Machine-learning estimates for possibly hypothetical materials (not calculations).

Formula & Symmetry & Functional & Result \\
\hline
Ca7Zn3 & P6_3mc, No. 186 & ML-r2SCAN meta-GGA & absorption cross section per unit volume of a small sphere in water from 400 to 700 nm 54.8 μm²/μm³ \\
ordered Ca0.5Sr1.5Si & P6_3/mmc, No. 194 & ML-r2SCAN meta-GGA & average volume per atom 32.2 Å³ per atom \\
Y6Be2Al3Ga6Ag & P4/nmm, No. 129 & ML-r2SCAN meta-GGA & colour parameter L* 78.4 \\
Ca2OSe & I-42d, No. 122 & ML-DD-r2SCANH with spin-orbit coupling & DD-r²SCANH direct–fundamental gap difference E_g,dir − E_g 0.011 eV \\
Zr8NiSb4S3 & Cm & ML-r2SCAN meta-GGA & absorption cross section per unit volume of a small sphere in water from 700 to 1350 nm 5.81 μm²/μm³ \\
Y2Au4In3 & P-3m1, No. 164 & ML-r2SCAN meta-GGA & lowest plasmon energy 11.8 eV \\
LiSrPO4 & P3m1, No. 156 & ML-r2SCAN meta-GGA & energy separation between the two highest valence bands 0.041 eV \\
Ca3ZnSiO6 & R-3c, No. 167 & ML-r2SCAN shifted to the HSE06 gap & ordinary index n_o at 589 nm (E ⊥ c) 1.85 \\
SrYCuSe3 & P2_1/m, No. 11 & ML-r2SCAN+rVV10 & predicted E_g^SOC 0.83 eV \\
Mn3Mg3RhIr2 & Pmmm, No. 47 & ML-r2SCAN meta-GGA & reflectivity at the dip 52.8 % \\
Ca6SnP5 & Fmm2, No. 42 & ML-r2SCAN meta-GGA & maximum longitudinal piezoelectric strain constant 7.4 pC/N \\
NaRb2CdH5 & I4/mcm, No. 140 & ML-r2SCAN meta-GGA & m*_DOS,h 1.46 m_e \\
MgZn2WN4 & Pmn2_1, No. 31 & ML-r2SCAN meta-GGA & vibrational free energy F_vib at T = 100 K 70.4 meV/atom \\
NbCrMnTiTa2 & P-6m2, No. 187 & ML-DFT (PBEsol) & magnetic energy difference ΔE = E_other − E_FM (lowest-energy other order) -3 meV per magnetic atom \\
Ca2MnReO6 & P2_1/c, No. 14 & ML-r2SCAN+U & average phonon wavenumber 323 cm⁻¹ \\
CoC6Si2 & P-62m, No. 189 & ML-r2SCAN meta-GGA & resistivity × MFP along the best axis 17.8 ×10⁻¹⁶ Ω m² \\